Machine-learning estimates, not calculations

- alpha-quartz SiO2 (P3221), Nb on Si's site next to interstitial vanadium (V, which isn't a vacancy): ML-HSE06 (remark: shallow levels aren't counted) transition level above valence band (+3/+2) 2.22 eV
- zinc-blende TeZn, (Coᵢ–Ti_Zn) defect complex: estimated HSE06 (remark: shallow levels aren't counted) transition level above valence band (+2/+1) 0.36 eV
- baddeleyite (O₂Zr), (Cuᵢ–Sr_Zr) defect complex: ML-predicted HSE06 (remark: shallow levels aren't counted) transition level above valence band (+2/+1) 0.8 eV
- monoclinic HfO₂, (Naᵢ–Mg_Hf) defect complex: ML-HSE06 (remark: shallow levels aren't counted) transition level above valence band (+1/-1) 0.99 eV
- bixbyite In₂O₃, (C_O–B_In) defect complex: estimated HSE06 (remark: shallow levels aren't counted) transition level above valence band (+4/+2) 2.35 eV
- 3C-CSi (No. 216), (Feᵢ–S_C) defect complex: estimated HSE06 (remark: shallow levels aren't counted) transition level above valence band (+2/+1) 2.13 eV
- h-BN (P63/mmc), Ga on N's site next to In on B's site: estimated HSE06 (remark: shallow levels aren't counted) transition level above valence band (+2/+1) 1.35 eV
- beta-N₄Si₃, (Crᵢ–Sc_Si) defect complex: ML-estimated HSE06 (remark: shallow levels aren't counted) transition level above valence band (0/-1) 4.05 eV
- quartz-type GeO₂, (C_O–Ag_Ge) defect complex: ML-HSE06 (remark: shallow levels aren't counted) transition level above valence band (-2/-3) 5.32 eV
- α-Al₂O₃, (P_Al–N_O) defect complex: surrogate HSE06 (remark: shallow levels aren't counted) transition level above valence band (+2/+1) 1 eV
- diamond-cubic Ge, (Mnᵢ–Sn_Ge) defect complex: estimated HSE06 (remark: shallow levels aren't counted) transition level above valence band (+2/+1) 0.22 eV
- HfO₄Zr (No. 7), (W_Hf–S_O) defect complex, ordered alloy phase: ML-estimated HSE06 (remark: shallow levels aren't counted) transition level above valence band (-1/-2) 4.79 eV
- MgO (No. 225), (Liᵢ–In_Mg) defect complex: surrogate HSE06 (remark: shallow levels aren't counted) transition level above valence band (+2/+1) 5.53 eV
- zinc-blende SeZn (No. 216), (Hᵢ–Feᵢ) defect complex: ML-HSE06 (remark: shallow levels aren't counted) transition level above valence band (+2/+1) 0.72 eV
- 2H-Se₂W (No. 194), complex formed by interstitial vanadium and Br at the Se position: ML-HSE06 (remark: shallow levels aren't counted) transition level above valence band (+1/0) 1.27 eV
- rhombohedral perovskite AlLaO₃, (B_La–B_La) defect complex: ML-estimated HSE06 (remark: shallow levels aren't counted) transition level above valence band (+3/+2) 0.25 eV